Machine-learning estimates for real and hypothetical materials (not calculations).

Within ML-r²SCAN+rVV10, a cubic AgBr (100)/B2 TiRe (110) junction (remark: this method failed a lab check) is found to have an ideal work of separation (W<sub>sep</sub>) of 2.26 J/m2.
Within ML-r²SCAN, amorphous SiAlYO<sub>x</sub>N<sub>y</sub> (Si:Al:Y = 49:46:5, O:N = 77:23) (remark: a learned potential made the glass) is found to have a predicted E<sub>g</sub> including tail states of 3.61 eV.
the rubidium sodium fluoride Rb<sub>2</sub>NaF<sub>3</sub> (space group C2/c) was studied in ML-r²SCAN, where its effective mass of electrons equals 0.51 mₑ.
Within ML-r²SCAN+rVV10, C4H22Cl3O10Pr (space group P-1) is found to have a bulk modulus B of 23.3 GPa.